Every entry in this file is a machine-learned estimate of what the listed functional would return, not a calculated or measured result. Some random noise has been added.

Result for corundum-type Al2O3(0001) covered first with S at a coverage of 1/2 ML and then with Cu(111) (remark: this method failed a lab check: a work of adhesion's change between two substrates), ML-estimated r2SCAN+rVV10 level, relaxed interfacial work of separation: 0.61 J/m2.
System: the Se_Si substitutional defect located at the SiGe(001)/Ta boundary (remark: an idealized interface); functional: ML-estimated r2SCAN; interfacial segregation energy: -2.3 eV.
The short answer is that the ML-estimated HSE06 interstitial detachment energy (cost of moving the added interstitial far from the cluster, all species neutral) for the defect in Si (Fd-3m) made by adding an extra Ta atom between lattice sites to a vacancy with four Sn on neighbouring lattice sites is 1.5 eV.
Within ML-estimated r2SCAN+rVV10, the work of separation after relaxation for the CoAl(110)/MgO(001) (rock salt structure) boundary decorated with Mn impurities at 1.3e15 cm⁻² (remark: this method failed a lab check: a work of adhesion's change between two substrates) comes to about 1.97 J/m².
ML-estimated HSE06 predicts the pair dissociation energy (energy needed to split the neutral pair into isolated neutral defects) for one Mg atom in place of a host Ge atom and the Li_i defect in adjacent positions in the SiGe, ordered as zinc blende (the real alloy is random) lattice to be about 2.2 eV.
What does ML-estimated r2SCAN give for the work of separation of caesium chloride-type RuSi(110) coated with TiN(001), with C at an areal density of 8.4 nm^-2 at the boundary (remark: not checked against measurements)? about 1.65 J/m².
The neutral complex binding energy obtained with ML-estimated HSE06 for an empty S lattice site directly beside a single Au atom replacing W in bulk 2H-WS2 is 1.4 eV.
For the relaxed work of separation (impurity left on the energetically preferred surface) of Cu(001) deposited over an amount of C equivalent to 0.62 ML on molybdenum disilicide-type MoSi2(001) (remark: not checked against measurements), ML-estimated r2SCAN yields about 1.3 J/m².
The entry for the Zr interstitial next to the In-on-Ti substitution in anatase TiO2 records the ML-estimated HSE06 neutral-state binding energy as 3.9 eV.
In this work, the segregation energy (best interface site versus semiconductor bulk, negative values favour pile-up) for the Te_Si substitutional defect at the junction of Mo2C and SiGe(001) (remark: an idealized interface) at the ML-estimated r2SCAN level is -2.06 eV.
Our ML-estimated HSE06 estimate of the association energy (energy released on pairing, with all species neutral) for a complex of an extra Hf atom between lattice sites and the Hf_i defect at nearest-neighbour separation in 3C-SiC is about 2.7 eV.
